Estimates for ideal, clean interfaces

Crystal	Functional	Remark	Work of separation [J/m²]
CrSi2-type TaGe2(0001) covered by hexagonal Dy(0001)	ML-predicted r²SCAN+rVV10	-	3.16
monoclinic Ta6S(10-1) covered by D03 LaMg3(110)	ML-predicted r²SCAN+rVV10	-	2.55
tetragonal Ni3P(110) covered by bct Pa(110)	ML-predicted r²SCAN+rVV10	-	3.81
Pt3Sn(111)/B-type pentoxide-structured Nb2O5(100) stack	ML-predicted r²SCAN+rVV10	this method failed a lab check: a work of adhesion's change between two substrates	0.93
orthorhombic CdP2(100) covered by cubic Ir(110)	ML-predicted r²SCAN+rVV10	this method failed a lab check: work of separation	2.95
cubic Ar(100) covered by tetragonal Hf3Ge2(100)	ML-predicted r²SCAN+rVV10	this method failed a lab check: work of separation	0.2
Fm-3m DyH2(111) on Pmn21 AgCu2PS4(010)	ML-predicted r²SCAN+rVV10	this method failed a lab check: work of separation	1.6
Ni(111)/rock salt-structured ZrC(001) stack	ML-predicted r²SCAN+rVV10	this method has passed no lab check, and failed one on pairs that react	3.15
cubic LiBr(100) covered by tetragonal Sr3Ti2O7(001)	ML-predicted r²SCAN+rVV10	-	0.82
Ca(111)/β-NaFeO2-structured MgSiN2(100) stack	ML-predicted r²SCAN+rVV10	this method failed its lab check	1.98
cubic HoTe(100) covered by cubic CoSi(110)	ML-predicted r²SCAN+rVV10	-	1.74
F-43m CdTe(110) on R-3m NaLuS2(10-14)	ML-predicted r²SCAN+rVV10	-	0.34
Fm-3m YP(100) on P-3m1 La2O3(0001)	ML-predicted r²SCAN+rVV10	this method failed a lab check: work of separation	0.98
delafossite PtCoO2(0001) covered by tetragonal CuAl2(211)	ML-predicted r²SCAN+rVV10	-	6.03
tetragonal Zr3Te(100) covered by Cu3Au-type HfIr3(100)	ML-predicted r²SCAN+rVV10	-	4.89
cubic perovskite RbCaF3(100) covered by tetragonal K2UO4(001)	ML-predicted r²SCAN+rVV10	-	1